{"compound": "O₇ThV₂", "space_group": "P2₁/m, monoclinic", "method": "ML-r2SCAN+U and HSE06", "static dielectric constant ε0": 12}
{"compound": "F₈La₂Mn", "space_group": "C2/m, monoclinic", "method": "ML-r²SCAN", "electron band mass [mₑ]": 13}
{"compound": "Fr2HgPo2", "space_group": "C2/m", "method": "ML-HSE06", "estimated band-gap energy [eV]": 1.5}
{"compound": "ZrGa/AlGaN₂(101̄0) interface", "method": "ML-r²SCAN", "interfacial energy γ [J m-2]": 1.0}
{"compound": "(B,Pr)Ox-inserted amorphous SiO₂/HfO₂ (inserted cations: 75% B, 25% Pr)", "method": "ML-r²SCAN", "remark": "a learned potential made the glass; this method failed a lab check; the HfO2 is largely crystalline", "Vt shift [V]": -0.33}
{"compound": "AsGaN₂V₄", "space_group": "P6̄m2, hexagonal", "method": "ML-r²SCAN", "bulk modulus B0 [GPa]": 166}
{"compound": "Pd₂Ge/AlN(0001̄) interface", "method": "ML-r2SCAN with HSE06 band edges", "remark": "this method failed a lab check", "Schottky barrier height for electrons [eV]": 3.7}
{"compound": "C₂GeNNb₄", "space_group": "P3m1, trigonal", "method": "ML-PBEsol", "electron-phonon resistivity at 300 K [μΩ·cm]": 27}
{"compound": "NiAg on amorphous ZrO2", "method": "ML-r²SCAN", "remark": "a learned potential made the glass; this method failed a lab check", "eWF [eV]": 4.1}
{"compound": "junction between PbGe₀.₅Hf₀.₅O₃ and KSb₀.₂₅Ta₀.₇₅O₃, pseudomorphic on SrTiO₃(001)", "method": "an ML model of a dielectric-dependent hybrid + spin-orbit coupling", "remark": "this method failed a lab check", "conduction band discontinuity ΔEc (positive if higher in KTa₀.₇₅Sb₀.₂₅O₃) [eV]": -0.1}
{"compound": "amorphous cobalt-hafnium-aluminum-phosphorus (51 at.% Co, 24 at.% Hf, 9 at.% Al and 16 at.% P)", "method": "ML-r²SCAN", "remark": "a learned potential made the glass", "ΔE_form [eV/atom]": -0.4}
{"compound": "Ba2Cu2US5", "space_group": "C2/m", "method": "ML-r²SCAN", "bulk modulus B0 [GPa]": 56}
{"compound": "As₂HfO₈Sr", "space_group": "P3̄m1, trigonal", "method": "ML-r²SCAN", "hole effective mass [mₑ]": 4}
{"compound": "amorphous Hf₁₉.₈Mg₁₀.₇Ga₅In₂.₇O₆₁.₈", "method": "ML-r²SCAN", "remark": "a learned potential made the glass", "static k value": 16}
{"compound": "Bi5O7Cl", "space_group": "P-62c", "method": "ML-r2SCAN+rVV10", "electron band mass [mₑ]": 0.7}
{"compound": "amorphous ErTaO₄ deposited on InGaAs₂", "method": "ML-r2SCAN with hybrid band edges", "remark": "a learned potential made the glass; this method failed a lab check; 4f levels left out", "conduction band discontinuity ΔEc (positive if higher in ErTaO₄) [eV]": 2.5}
{"compound": "junction between Al₀.₁₂₅Ga₀.₈₇₅As₀.₅₆₂₅Sb₀.₄₃₇₅ and AlSb₀.₃₇₅As₀.₆₂₅, pseudomorphic on InP(001)", "method": "ML-HSE06 + spin-orbit coupling", "remark": "this method failed a lab check", "valence band discontinuity ΔEv (positive if higher in Al₀.₁₂₅Ga₀.₈₇₅As₀.₅₆₂₅Sb₀.₄₃₇₅) [eV]": 0.4}
{"compound": "LuNiO₃Tl", "space_group": "Cmce, orthorhombic", "method": "ML-HSE06", "estimated band-gap energy [eV]": 2.4}
{"compound": "CrSiTi₂", "space_group": "Ama2, orthorhombic", "system": "(1 2 2)-oriented surface", "method": "ML-r²SCAN", "surface energy σ [J m-2]": 2.0}
{"compound": "AuCs₃Ge₃Pb₃Te₇", "space_group": "I4mm, tetragonal", "method": "ML-HSE06 with spin-orbit coupling", "estimated band-gap energy [eV]": 0.8}
{"compound": "Ge₂ScZr", "space_group": "Pmc2₁, orthorhombic", "method": "ML-r²SCAN", "plasma frequency [eV]": 3.3}
{"compound": "Ba2PtCuP2", "space_group": "P-6m2", "system": "Cu and Pt on each other's sites, charge: 0", "method": "ML-r²SCAN", "total energy change on exchanging the positions of two nearby atoms [eV]": 0.0}
{"compound": "amorphous Zn40Ge37Ga23 oxide", "method": "ML-r2SCAN+rVV10", "remark": "a learned potential made the glass", "Young's modulus E [GPa]": 84}
{"compound": "Ba₂BiHoO₆", "space_group": "Fm3̄m, cubic", "method": "ML-r²SCAN", "remark": "without LO-TO splitting", "highest Γ-point phonon frequency [1/cm]": 721}
{"compound": "amorphous Nb₂₂Si₄.₇Ti₃O₇₀.₃", "method": "ML-r²SCAN", "remark": "a learned potential made the glass", "static k value": 19}
{"compound": "CdZnIn4Se4Te4", "space_group": "P-4", "method": "ML-r²SCAN", "ε_elec from r2SCAN": 7.8}
{"compound": "O₅PdS₂", "space_group": "C2/c, monoclinic", "method": "ML-r2SCAN+rVV10", "remark": "without LO-TO splitting", "highest Γ-point phonon frequency [1/cm]": 1114}
{"compound": "P21/c La2Si2O7(001) on I-42d MgGeP2(110)", "method": "ML-r2SCAN+rVV10 with HSE06 band edges", "valence band discontinuity ΔEv (positive if higher in La₂Si₂O₇) [eV]": -3.0}
{"compound": "junction between Al₀.₁₂₅Ga₀.₈₇₅As₀.₆₂₅Sb₀.₃₇₅ and In₀.₆₂₅Al₀.₃₁₂₅Ga₀.₀₆₂₅P, pseudomorphic on Al₀.₀₆₂₅Ga₀.₉₃₇₅As(001)", "method": "ML-HSE06 + spin-orbit coupling", "remark": "this method failed a lab check", "valence band discontinuity ΔEv (positive if higher in Al₀.₁₂₅Ga₀.₈₇₅As₀.₆₂₅Sb₀.₃₇₅) [eV]": 1.1}
{"compound": "La3GeSi", "space_group": "Pmmn", "system": "(010) surface", "method": "ML-r²SCAN", "E_vac − EF [eV]": 2.6}
{"compound": "Br₂Ca", "space_group": "P4/n, tetragonal", "system": "temperature: 300 K", "method": "ML-r2SCAN+rVV10", "phonon thermal conductivity of the isotopically pure crystal [W/m·K]": 0.8}
{"compound": "CrGa₇", "space_group": "P6̄m2, hexagonal", "method": "ML-r²SCAN", "mean linear CTE at 300 K [×10⁻⁶ K⁻¹]": 22}